Predictions of a model fitted to DFT for known or invented materials (not first-principles results).

lanthanum in aluminum at 700 K by ML-r²SCAN -> grain-boundary segregation free energy ΔG_seg -1.80 eV
TaZr5As6(10-1) (C2/m) by ML-r²SCAN -> surface energy per unit area 0.73 J m-2
Al2HfCa2O8 (Pbca) by ML-r²SCAN (remark: without LO-TO splitting) -> highest Γ-point phonon frequency 982 cm^-1
TaB2 on O-terminated diamond(111) by ML-r²SCAN -> interfacial energy γ -5.10 J m-2
AlCo2Sn2TePd (R3m) by ML-r²SCAN -> plasma frequency ωp 3.95 eV
AgScSe2 (P-3m1), Zr on Sc's site by ML-HSE (remark: further charges may be stable) -> (0/+) donor level above the valence band 1.32 eV
Al(100) contact on Tl2PtCl6(100) by ML-r2SCAN+rVV10 with HSE06 band edges (remark: this method failed a lab check) -> n-SBH 0.50 eV
Zn2BiO4(111) (Fd-3m) by ML-r²SCAN -> surface energy per unit area 0.60 J m-2
HfMnZnO4 (Cmcm) by ML-HSE -> high-frequency relative permittivity 3.77
Au2CaF8 (I4mm) by ML-r²SCAN -> bulk modulus K 31.2 GPa
BaGe2P2 (P4_2mc) by ML-HSE -> high-frequency relative permittivity 10.1
PtSn on GaN(000-1) by ML-r2SCAN with HSE06 band edges (remark: this method failed a lab check) -> n-SBH 1.63 eV
NbMg2LaN4 (Pmn2_1), point defect Ca_Mg by ML-HSE (remark: further charges may be stable) -> (0/+) donor level above the valence band 0.12 eV
Mo(110)/1L HfS2 by ML-r2SCAN+rVV10 -> work of separation without relaxation 2.07 J m-2
VSiF6 (C2/c) by ML-r2SCAN+U (remark: without LO-TO splitting) -> highest Γ-point phonon frequency 799 cm^-1
SrHCl (P4/nmm) by ML-r²SCAN -> bulk modulus K 41.4 GPa
crystalline Mo3TiC4 gate on HfO2, with 4.5 interfacial O atoms per nm² by ML-r²SCAN (remark: a learned potential made the glass; this method failed a lab check) -> EWF 4.20 eV
Al2CuO4(101) (Imma), from the bulk band edges by ML-r²SCAN -> E_vac − E_VBM 5.27 eV
Fe6Ge2B (P-62m) by ML-r²SCAN -> resistivity ρ at 300 K 26.2 micro-ohm cm
Zr3Cu gate on SiO2 by ML-r²SCAN (remark: a learned potential made the glass) -> ideal work of separation with unrelaxed surfaces 2.68 J m-2
GaAs1−xSbx (x = 0.5)/GaAs1−xSbx (x = 0.9375) heterojunction (substrate: GaAs(001)) by ML-HSE06 with spin–orbit coupling (remark: this method failed a lab check) -> conduction-band offset (GaAs0.0625Sb0.9375 minus GaAs0.5Sb0.5) 0.00 eV
CoMg8As6N (Cm), N_Co–Co_N double antisite, charge: 0 by ML-r²SCAN -> energy required to interchange two atoms on nearby lattice sites 2.64 eV
SrY6Br10 (P-1) by ML-r2SCAN+rVV10 and HSE06 -> static εr 9.4
Ga27P26N (P1) by ML-r²SCAN -> bulk modulus K 89 GPa